Compound, Symmetry, System, Method, Remark, Result
monoclinic LaGa3Sn2, C2/m, -, ML-r2SCAN, -, intraband plasma frequency 3.42 eV
Ru (0001)/Nb2C (0001) (anti-CdI2 structure), -, -, ML-r2SCAN+rVV10, this method failed a lab check, work of separation 5.88 J/m²
MnInZrS3, Cmcm, (110) surface, ML-r2SCAN+rVV10, -, γ_surf 0.47 J/m²
tetragonal Cu2ZnGeSe4, I-42m, Cu-on-Zn antisite defect, ML-DD-RSH-CAM, further charges may be stable, ε(1−/0) − E_v 0.37 eV